La<sub>2</sub>MgSnO<sub>6</sub> (R-3, No. 148), (10-11) surface, from the bulk band edges
functional: ML-HSE
valence band maximum below the vacuum level: 5.17 eV

scheelite-type LaAsO<sub>4</sub>, (114) surface, from the bulk band edges
functional: ML-r²SCAN
valence band maximum below the vacuum level: 7.52 eV